Within ML-r2SCAN+rVV10 with HSE06 band edges, the sillenite Bi$_{12}$GeO$_{20}$(110)/hexagonal MoTe$_{2}$(0001) heterojunction is found to have a conduction band offset of Bi$_{12}$GeO$_{20}$ with respect to MoTe$_{2}$ of 1.08 eV.

the monoclinic Ba$_{2}$Bi$_{2}$O$_{5}$(100)/α-BiTaO$_{4}$(110) heterojunction was studied in ML-r2SCAN+rVV10 with HSE06 band edges, where its conduction band offset of Ba$_{2}$Bi$_{2}$O$_{5}$ with respect to BiTaO$_{4}$ equals -0.42 eV.

Within ML-r2SCAN+rVV10 with HSE06 band edges, the rock-salt LiF(100)/trigonal SnSe$_{2}$(0001) heterojunction is found to have a conduction band offset of LiF with respect to SnSe$_{2}$ of 5.98 eV.

Within ML-r2SCAN+rVV10 with HSE06 band edges, the hexagonal Al$_{5}$C$_{3}$N(0001)/orthorhombic BaTiO$_{3}$(100) heterojunction is found to have a conduction band offset of Al$_{5}$C$_{3}$N with respect to BaTiO$_{3}$ of 1.26 eV.

Within ML-r2SCAN+rVV10 with HSE06 band edges, the cubic NaCl(100)/trigonal Ge$_{2}$Sb$_{2}$Te$_{5}$(0001) heterojunction is found to have a conduction band offset of NaCl with respect to Ge$_{2}$Sb$_{2}$Te$_{5}$ of 3.41 eV.

Within ML-r2SCAN+rVV10 with HSE06 band edges, the cubic K$_{2}$O(110)/tetragonal BaTiO$_{3}$(110) heterojunction is found to have a conduction band offset of K$_{2}$O with respect to BaTiO$_{3}$ of 1.61 eV.

the tetragonal LaOBr(001)/orthorhombic Y$_{3}$TaO$_{7}$(010) heterojunction was studied in ML-r2SCAN+rVV10 with HSE06 band edges, where its conduction band offset of LaOBr with respect to Y$_{3}$TaO$_{7}$ equals -0.88 eV.

Within ML-r2SCAN+rVV10 with HSE06 band edges, the monoclinic Cu$_{2}$GeS$_{3}$(010)/cubic Xe(110) heterojunction is found to have a conduction band offset of Cu$_{2}$GeS$_{3}$ with respect to Xe of -3.35 eV.

Within ML-r2SCAN+rVV10 with HSE06 band edges, the rock-salt LiI(100)/rhombohedral Ba$_{3}$As$_{2}$O$_{8}$(0001) heterojunction is found to have a conduction band offset of LiI with respect to Ba$_{3}$As$_{2}$O$_{8}$ of 0.18 eV.

Within ML-r2SCAN+rVV10 with HSE06 band edges, the tetragonal CdSnP$_{2}$(110)/trigonal SrMg$_{2}$N$_{2}$(0001) heterojunction is found to have a conduction band offset of CdSnP$_{2}$ with respect to SrMg$_{2}$N$_{2}$ of -1.59 eV.

I-4 Cu2ZnSnSe4(100) on I-42d MgSiAs2(001), fit 2 was studied in ML-r2SCAN+rVV10 with HSE06 band edges, where its conduction band offset of Cu$_{2}$ZnSnSe$_{4}$ with respect to MgSiAs$_{2}$ equals -0.78 eV.

Pm-3m Ca3SnO(110) on R-3 SbI3(01-12) was studied in ML-r2SCAN+rVV10 with HSE06 band edges, where its conduction band offset of Ca$_{3}$SnO with respect to SbI$_{3}$ equals 0.26 eV.

the rhombohedral NaErS$_{2}$(10$\bar{1}$4)/orthorhombic Y$_{3}$TaO$_{7}$(100) heterojunction was studied in ML-r2SCAN+rVV10 with HSE06 band edges (remark: 4f levels left out), where its conduction band offset of NaErS$_{2}$ with respect to Y$_{3}$TaO$_{7}$ equals -0.63 eV.

Within ML-r2SCAN+rVV10 with HSE06 band edges, the tetragonal BiOI(001)/tetragonal CuGaS$_{2}$(110) heterojunction is found to have a conduction band offset of BiOI with respect to CuGaS$_{2}$ of -1.27 eV.

Within ML-r2SCAN+rVV10 with HSE06 band edges, the cubic Si(110)/hexagonal BN(0001) heterojunction is found to have a conduction band offset of Si with respect to BN of -2.89 eV.

Within ML-r2SCAN+rVV10 with HSE06 band edges, the orthorhombic Ca$_{3}$VN$_{3}$(100)/cubic Mg$_{2}$Ge(111) heterojunction is found to have a conduction band offset of Ca$_{3}$VN$_{3}$ with respect to Mg$_{2}$Ge of 0.64 eV.